Estimates, from a fitted model

Columns: ML-estimated linear thermal expansivity [ppm/K]; ML-estimated bulk modulus K [GPa]; ML-estimated volume per atom [Å³]
Co2.8Sb0.2O4 10.7, 199, 9.59
Ir3Ge 8.3, 303, 14.14
GaV2C 9.3, 191, 11.96
Ca0.001TiPb0.999O3 5.9, 74, 12.87
Ca2SbBeAg3P2 16.3, 70, 19.33
TiAu13 15.7, 158, 16.80
Fe1.2Er0.8Pd0.65C0.27 11.6, 130, 15.65
Hf0.9Ge0.1Se2 11.5, 38.5, 24.7
SrBiO2(PO3) 12.1, 67, 14.29
CuMgS2 8.9, 70, 19.04
GeSnH12C3 27.6, 9.9, 11.15
Ni0.82Zn0.18O 11.5, 185, 9.27
NdAgS2 [R-3m, #166] 14.0, 64, 22.6
NH6P0.2As0.8O4 27.0, 21.8, 9.26
Sc0.94Yb0.06BO3 3.9, 168, 10.26
CaGd2O4 11.6, 112, 14.41